Output of a DFT surrogate (not simulated directly)

ML-r2SCAN+U run on Fe4CuP4SeO18 (P-1) finished: energy of formation = -1.9 eV per atom
ML-r2SCAN+rVV10 run on Li2Se·5H2O (Cmcm) finished: mean electron mass = 0.4 electron masses
ML-HSE06 with spin–orbit coupling run on AlGaAs (68.75% Al)/InGaAs (12.5% In) interface, pseudomorphic on InP(001) (remark: this method failed a lab check) finished: electron barrier from the first layer into the second = -0.6 eV
ML-DFT (r2SCAN) run on AuS2SeY4 (P2/m) finished: bulk modulus = 83 GPa